| Formula | Method | Remark | Result |
|---|---|---|---|
| In0.8125Al0.1875As0.5P0.5/MgSe0.625Te0.375 on InP(001) | ML-HSE06 + SOC | this method failed a lab check | conduction band lineup (MgSe0.625Te0.375 measured from In0.8125Al0.1875As0.5P0.5) 0.83 eV |
| Si0.21875Ge0.78125/In0.0625Al0.125Ga0.8125As on GaAs(001) | ML-HSE06 + SOC | this method failed a lab check | conduction band lineup (In0.0625Al0.125Ga0.8125As measured from Si0.21875Ge0.78125) 0.00 eV |
| InAs/In0.0625Al0.1875Ga0.75Sb heterojunction (substrate: In0.375Al0.625Sb(001)) | ML-HSE06 + SOC | this method failed a lab check | conduction band lineup (In0.0625Al0.1875Ga0.75Sb measured from InAs) 0.88 eV |
| Al0.375In0.625Sb/In0.0625Al0.1875Ga0.75Sb heterojunction (substrate: InSb(110)) | ML-HSE06 + SOC | this method failed a lab check | conduction band lineup (In0.0625Al0.1875Ga0.75Sb measured from In0.625Al0.375Sb) -0.40 eV |
| Al0.375Ga0.625As0.25Sb0.75/AlSb0.5625As0.4375 heterojunction (substrate: GaAs0.1875Sb0.8125(001)) | ML-HSE06 + SOC | this method failed a lab check | conduction band lineup (AlAs0.4375Sb0.5625 measured from Al0.375Ga0.625As0.25Sb0.75) 0.01 eV |
| GaSb/InSb0.3125P0.6875 heterojunction (substrate: GaSb(110)) | ML-HSE06 + SOC | this method failed a lab check | conduction band lineup (InP0.6875Sb0.3125 measured from GaSb) -0.57 eV |
| Al0.3125In0.6875P/Al0.75In0.25As heterojunction (substrate: InP(110)) | ML-HSE06 + SOC | this method failed a lab check | conduction band lineup (In0.25Al0.75As measured from In0.6875Al0.3125P) 0.21 eV |
| Ga0.8125In0.1875As/In0.6875Al0.3125As0.875P0.125 heterojunction (substrate: GaAs(001)) | ML-HSE06 + SOC | this method failed a lab check | conduction band lineup (In0.6875Al0.3125As0.875P0.125 measured from In0.1875Ga0.8125As) 0.10 eV |
| Ga0.5625In0.4375P/Zn0.8125Cd0.1875S0.0625Se0.9375 heterojunction (substrate: GaAs(001)) | ML-HSE06 + SOC | this method failed a lab check | conduction band lineup (Zn0.8125Cd0.1875S0.0625Se0.9375 measured from In0.4375Ga0.5625P) -0.24 eV |
| InP0.6875Sb0.3125/In0.9375Ga0.0625P on GaAs(001) | ML-HSE06 + SOC | this method failed a lab check | conduction band lineup (In0.9375Ga0.0625P measured from InP0.6875Sb0.3125) 0.10 eV |
| InAs0.5P0.3125Sb0.1875/AlSb0.9375As0.0625 heterojunction (substrate: GaSb(001)) | ML-HSE06 + SOC | this method failed a lab check | conduction band lineup (AlAs0.0625Sb0.9375 measured from InAs0.5P0.3125Sb0.1875) 1.24 eV |
| AlP/Ga0.8125Al0.1875As heterojunction (substrate: Ge(110)) | ML-HSE06 + SOC | this method failed a lab check | conduction band lineup (Al0.1875Ga0.8125As measured from AlP) 0.33 eV |
| Si0.75Ge0.125Sn0.125/Ge heterojunction (substrate: GaAs(110)) | ML-HSE06 + SOC | this method failed a lab check | conduction band lineup (Ge measured from Si0.75Ge0.125Sn0.125) 0.25 eV |
| AlAs/Al0.75Ga0.25As0.875Sb0.125 heterojunction (substrate: In0.5625Al0.4375P(001)) | ML-HSE06 + SOC | this method failed a lab check | conduction band lineup (Al0.75Ga0.25As0.875Sb0.125 measured from AlAs) 0.15 eV |
| Ga0.25Al0.75N/Al0.9375In0.0625N heterojunction (substrate: GaN(0001)) | ML-HSE06 + SOC | this method failed a lab check | conduction band lineup (In0.0625Al0.9375N measured from Al0.75Ga0.25N) 0.06 eV |
| Ga0.5In0.5Sb/InP0.1875As0.8125 heterojunction (substrate: GaSb(110)) | ML-HSE06 + SOC | this method failed a lab check | conduction band lineup (InAs0.8125P0.1875 measured from In0.5Ga0.5Sb) -0.82 eV |